Provenance: each value below was estimated by a machine-learned model emulating the named method, and none was calculated or measured. Some random noise has been added.

The short answer is that the ML-r²SCAN segregation energy per atom (most stable interface position minus a position inside the semiconductor) for amorphous Ho$_2$Si$_2$O$_7$ on Si(100) with one nitrogen atom in an interstitial position at the interface (remark: an idealized interface; a learned potential made the glass) is about 0.18 eV.
The table lists the ML-r²SCAN best-site segregation energy (interface minus semiconductor interior) for the Rh/Ge(100) heterointerface hosting the O_i defect (remark: an idealized interface) as -1.0 eV.
Applied to one tellurium atom in place of a host Si atom at the boundary between Si(111) and a film of TaNi$_2$ (remark: an idealized interface), ML-r²SCAN gives the segregation energy (negative when the best interface site is more stable than a site inside the semiconductor) as about -1.83 eV.
The segregation energy per atom (most stable interface position minus a position inside the semiconductor) for a single scandium interstitial at the boundary between Si(111) and a film of TaRu (remark: an idealized interface), according to ML-r²SCAN, is about -3.3 eV.
Using ML-r²SCAN, we find that the interfacial segregation energy (energy at the preferred interface site, taking the semiconductor interior as zero) for the copper interstitial at the plane of contact between PdCu and Ge(100) (remark: an idealized interface) is -1.8 eV.
Turning to substitutional gallium placed at the LaZn$_4$-on-Si(100) interface (remark: an idealized interface), the ML-r²SCAN segregation energy per dopant atom amounts to -1.15 eV.
With ML-r²SCAN, the dopant segregation energy (positive if the dopant prefers the semiconductor interior to every interface site) for the FeGe (FeSi type)/Ge(100) heterointerface hosting substitutional selenium (remark: an idealized interface) is -2.3 eV.
The entry for magnesium on a host lattice site at the interface between Nb$_3$In and Si(111) (remark: an idealized interface) records the ML-r²SCAN interface segregation energy (referenced to the dopant inside the semiconductor, negative if the best interface site attracts it) as -3.0 eV.
The ML-r²SCAN functional places the best-site segregation energy for an interface between Ir and Ge(100) containing one tellurium atom in place of a host Ge atom (remark: an idealized interface) at -1.82 eV.
Entry for the Sn_Ge substitutional defect sitting between the W film and the Ge(110) surface (remark: an idealized interface): ML-r²SCAN dopant segregation energy (positive if the dopant prefers the semiconductor interior to every interface site) = -0.3 eV.
The value we adopt for the ML-r²SCAN dopant segregation energy of the vanadium interstitial at the Si(100) face beneath a layer of Nb$_3$Sn (relaxed from COD 1523423) (remark: an idealized interface) is -3.4 eV.
Note on interstitial copper where ErBi (relaxed from COD 1539423) meets Si(110) (remark: an idealized interface): interface segregation energy with ML-r²SCAN is -1.70 eV.
For reference, the ML-r²SCAN interface segregation energy for a substitutional aluminum atom placed at the NiSi-on-Ge(110) interface (remark: an idealized interface) is -1.2 eV.
For interstitial silver in the interfacial region of Cr$_3$Ge/Ge(111) (remark: an idealized interface), the minimum segregation energy (interface minus semiconductor interior, at the most favourable site) at the ML-r²SCAN level of theory is -2.08 eV.
Property: best-site segregation energy; system: the Y$_2$Au/Si(110) heterointerface hosting one platinum atom in an interstitial position (remark: an idealized interface); ML-r²SCAN value: -2.2 eV.
